Machine-learning estimates, not calculations

TaN(10-10) (P-6m2) covered by B1 LaBi(100) by ML-estimated r2SCAN+rVV10 => work per unit area to separate the interface into two free surfaces 1.23 J/m2
tetragonal Rb2HgO2(001) covered by cubic ZrIr3(100) by ML-estimated r2SCAN+rVV10 (remark: this method failed a lab check: work of separation) => work per unit area to separate the interface into two free surfaces 1.36 J/m2
P41212 SiO2(101) on Pnma NdBO3(100) by ML-estimated r2SCAN+rVV10 => work per unit area to separate the interface into two free surfaces 2.69 J/m2
hexagonal YSi2(10-10) covered by tetragonal SrGa4(112) by ML-estimated r2SCAN+rVV10 => work per unit area to separate the interface into two free surfaces 1.47 J/m2